Rough figures, taken from calculations and perturbed at random

cubic BN, one Be atom in place of a host B atom in the first coordination shell of the O_N substitutional defect
functional: approximate HSE06
remark: at or just beyond a band edge in HSE06
0/-2 thermodynamic level (from VBM): 5.93 eV

beta-Ga2O3, substitutional Al on the Ga site with substitutional C on the O site as its nearest neighbour
functional: approximate HSE06
remark: Al_Ga–C_O(+4) has rearranged away from the named sites; Al_Ga–C_O(+2) has rearranged away from the named sites; the host may rearrange around Al_Ga–C_O(+2)
transition level above valence band (+4/+2): 2.04 eV

polar orthorhombic HfO2, complex of Si substituting for Hf and Y on the Hf site
functional: approximate HSE06
remark: the host may rearrange around Si_Hf–Y_Hf(+1)
+1/0 level, VBM-referenced: 0.56 eV

silicon, Au on the Si site
functional: approximate HSE06
remark: at or just beyond a band edge in HSE06
-1/-2 thermodynamic level (from VBM): 1.36 eV

alpha-quartz SiO2 (space group P3221), Hf occupying one Si site adjacent to N at a site normally held by O
functional: approximate HSE06
transition level for 0/-1 relative to the VBM: 3.98 eV

alpha-Al2O3 (space group R-3c), one Si atom in place of a host Al atom paired with C occupying one Al site at nearest-neighbour distance
functional: approximate HSE06
remark: C_Al–Si_Al(-3) has rearranged away from the named sites; the host may rearrange around C_Al–Si_Al(-3); C_Al–Si_Al(-4) can rearrange into a lower defect; C_Al–Si_Al(-4) has rearranged away from the named sites; the host may rearrange around C_Al–Si_Al(-4); C_Al–Si_Al(-4) may not be converged
-3/-4 thermodynamic level (from VBM): 7.44 eV

HfZrO4 (space group Pc), Ga substituting for Hf next to substitutional Ta on the Hf sublattice, an ordered alloy
functional: approximate HSE06
+1/0 ionization level above the VBM: 1.21 eV

monoclinic ZrO2, Al_Zr-Hf_Zr pair
functional: approximate HSE06
remark: the host may rearrange around Al_Zr–Hf_Zr(+1)
thermodynamic +1/0 level above the valence band: 0.58 eV